Learned estimates of DFT results for real and hypothetical materials (not simulated directly).

| crystal | method | remark | work of separation [J/m²] |
|---|---|---|---|
| rhombohedral B₁₃C₂(011̄2) on a cubic BaSnO₃(100) substrate | ML-r2SCAN+rVV10 | this method failed a lab check | 3.40 |
| Fm-3m RbBr(110) on Pnma Sr3GeO(100) | ML-r2SCAN+rVV10 | this method failed a lab check | 0.53 |
| P63/mmc Hf2S(0001) on Pm-3m ScRh3(100) | ML-r2SCAN+rVV10 | this method failed a lab check | 5.77 |
| rhombohedral LiCoO₂(101̄4) on a trigonal SrZn₂As₂(0001) substrate | ML-r2SCAN+rVV10 | this method failed a lab check | 1.02 |
| fcc Pt(100) on a cubic ScNiBi(110) substrate | ML-r2SCAN+rVV10 | this method failed a lab check | 3.90 |
| orthorhombic perovskite NaMgF₃(001) on a tetragonal BaTe₃(001) substrate | ML-r2SCAN+rVV10 | this method failed a lab check | 0.28 |
| hexagonal Ti(0001) on a cubic BaSe(100) substrate | ML-r2SCAN+rVV10 | this method failed a lab check | 1.24 |
| cubic TiW(111) [bcc (111)] on a tetragonal HfH₂(101) substrate | ML-r2SCAN+rVV10 | this method failed a lab check | 3.45 |
| hexagonal WS₂(0001) on a L12 NbIr₃(111) substrate | ML-r2SCAN+rVV10 | this method failed a lab check | 1.47 |
| I4/mmm Ca4Bi2O(001) on I41/amd Sn(110) | ML-r2SCAN+rVV10 | this method failed a lab check | 0.74 |
| Pnma PdGe(101) on P4/mmm MnPt(001), fit 4 | ML-r2SCAN+rVV10 | this method failed a lab check | 3.25 |
| hexagonal SrIn₂P₂(0001) on a sillenite Bi₁₂GeO₂₀(110) substrate | ML-r2SCAN+rVV10 | this method failed a lab check | 1.18 |